However they are worded, all statements below give machine-learned estimates of the named method's results, not calculations or measurements. Some random noise has been added.

The short answer is that the ML-predicted DFT-HSE06 binding energy (positive if they attract) (between neutral defects) for Hf on Ga's site next to Hf on Ga's site in zinc-blende GaP (F-43m) is about 0.3 eV.
The ML-predicted DFT-HSE06 functional places the interstitial detachment energy (cost of moving the added interstitial far from the cluster, all species neutral) for a cluster of three Mg substituted next to a vacancy in diamond cubic Si (Fd-3m) with one Mo atom in an interstitial position attached at 2.8 eV.
The short answer is that the ML-predicted DFT-r2SCAN dopant segregation energy (best interface site relative to the semiconductor interior, negative if the interface is preferred) for one Cu atom in an interstitial position at the interface of WC (WC type) on Si(100) (remark: an idealized interface) is -1.0 eV.
The predicted segregation energy per atom (most stable interface position minus a position inside the semiconductor) for one P atom in place of a host Si atom at an interface site in the CaSi/Si(110) stack (remark: an idealized interface), using ML-predicted DFT-r2SCAN, is about -1.2 eV.
Based on ML-predicted DFT-HSE06, the binding energy (positive if they attract) (between neutral defects) for the lithium-carbon pair (Li(Si)–Cᵢ) in silicon (Si) is estimated at about 3.9 eV.
If ML-predicted DFT-HSE06 is used for one La atom in place of a host W atom with an extra Ta atom on the monolayer as its nearest neighbour in 1L-WSe₂, the resulting binding energy (energy released when two neutral defects form a neutral pair) is 1.7 eV.
The predicted binding energy (positive if they attract) (between neutral defects) for an Ag interstitial defect complexed with a N-for-Ge substitution in zinc-blende SiGe (ordered arrangement of the alloy atoms), using ML-predicted DFT-HSE06, is 1.7 eV.
The ML-predicted DFT-HSE06 number for the Eb (neutral pair from neutral constituents, positive means attraction) of the nitrogen-silver pair (N_i–Ag_i) in ZnGaInO4 (P2/m, ordered alloy) is 2.2 eV.
ML-predicted DFT-HSE06 interstitial detachment energy (cost of moving the added interstitial far from the cluster, all species neutral) for an interstitial O atom trapped by a vacant site bordered by four P in substitutional positions in silicon (Si): 0.35 eV.
The ML-predicted DFT-HSE06 binding energy (positive if they attract) (between neutral defects) for Br on O's site next to interstitial Cr in α-Al2O3 (R-3c) is about -1.1 eV.
Property: E$_b$ (isolated defects minus complex) for neutral pair from neutral constituents; system: $\mathrm{Sn_{Si}}$-$\mathrm{Ta_{i}}$ in elemental silicon; ML-predicted DFT-HSE06 value: 0.3 eV.
In the ML-predicted DFT-HSE06 description of the complex formed by a Pd dopant on a Si site and an interstitial Hf atom in zinc-blende Si0.5Ge0.5 (ordered alloy structure), the pairing energy (neutral pair from neutral constituents, positive if bound) is about 2.1 eV.
Result for a substitutional ruthenium impurity at the silicon site complexed with a substitutional sulfur impurity at the silicon site in zinc-blende Si0.5Ge0.5 (modeled as an ordered alloy), ML-predicted DFT-HSE06 level, association energy (neutral defects, energy cost of separating the pair): 1.52 eV.
For a complex of one Zn atom adsorbed on the sheet and a vacancy on the S sublattice at nearest-neighbour separation in 1L-WS₂ (remark: all defects neutral), the defect-pair binding energy at the ML-predicted DFT-HSE06 level of theory is 2.1 eV.
Question: For Na(110) on SnO(001) (litharge structure) with N impurities at 2.6e14 cm⁻² between them (remark: not checked against measurements), what is the interfacial work of separation (both surfaces relaxed, impurity retained by the one that binds it more strongly) in ML-predicted DFT-r2SCAN? Answer: 0.74 J/m2.
